Output of a DFT surrogate for possibly hypothetical materials (not simulated directly)

Ni3Mg2B in P4/mmm, No. 123
functional: ML-r2SCAN meta-GGA
bulk modulus B0: 129 GPa

Mg2Co3 in I4/mmm, No. 139
functional: ML-r2SCAN meta-GGA
predicted Eg: 0.00 eV

TiCrReAl(100) surface in F-43m, No. 216
functional: ML-r2SCAN meta-GGA
electron work function: 3.77 eV

amorphous Ge17Si3Te80
functional: ML-r2SCAN+D3
remark: a learned potential made the glass
formation energy: 0.08 eV/atom

Zr2RuPdSb2 in Imm2
functional: ML-r2SCAN meta-GGA
modulus of rigidity (G): 62 GPa

ScZr3V4 in Pm-3m, No. 221
functional: ML-r2SCAN meta-GGA
modulus of rigidity (G): 39.9 GPa

amorphous Si63Mo37 oxynitride with 40% N
functional: ML-HSE06 hybrid DFT
remark: a learned potential made the glass
predicted Eg including tail states: 2.83 eV

Y3Ni4Ga4 in I-43m, No. 217
functional: ML-r2SCAN, quasi-harmonic to first order
direction-averaged linear expansion coefficient αL(300 K) computed with the r2SCAN functional: 11.1 ppm/K

LuCuZrS4 in P4122, No. 91, neutral sulfur vacancy (V_S), at the S-rich extreme
functional: ML-r2SCAN meta-GGA
defect formation enthalpy ΔHf: 3.43 eV

EuRu2Sn3(10-10) surface in P6/mmm, No. 191
functional: ML-RPBE
RPBE adsorption energy of CH3: 0.66 eV

Sr2H3Br in P-3m1
functional: ML-r2SCAN meta-GGA
remark: without LO-TO splitting
highest-frequency Γ mode without LO–TO splitting: 983 cm-1

In0.125Ga0.875As–In0.5Ga0.5As0.75P0.25 heterointerface grown on GaAs(110)
functional: ML-HSE06 with spin–orbit coupling
remark: this method failed a lab check
valence band offset ΔEv (positive if lower in the second layer): -0.01 eV

SrTaTi2Al16Ru(01-17) surface in P3m1, No. 156
functional: ML-r2SCAN meta-GGA
electron work function: 4.04 eV

N4Sn in P213, No. 198, Sn–N exchange defect, charge: 0
functional: ML-r2SCAN meta-GGA
formation energy of a pair of neighbouring anti-site defects: 3.77 eV

Ag2CdSiSe4 in Pna21, No. 33
functional: ML-r2SCAN meta-GGA
modulus of rigidity (G): 13.8 GPa

amorphous Si35.1Sr6.2O23.5N35.2
functional: ML-r2SCAN+rVV10
remark: a learned potential made the glass
mass density: 3.10 g/cm3